ML estimates for real and hypothetical materials (not calculations)

Compound	Symmetry	System	Theory	Remark	Ionization potential [eV]
(001) BaEr2S4 surface	Pnma, no. 62	from the bulk band edges	ML-DFT-r2SCAN	4f levels left out	5.78